Surrogate-model predictions (not calculations):

With ML-r²SCAN, we obtain for a (001)-oriented surface of tetragonal HfTiAs in P4/nmm a WF of 2.9 eV.

Calculations on a (110)-oriented surface of orthorhombic ordered BeTe0.25Se0.75 in Pmn2_1 with ML-r²SCAN yield an ionisation energy of 6.1 eV.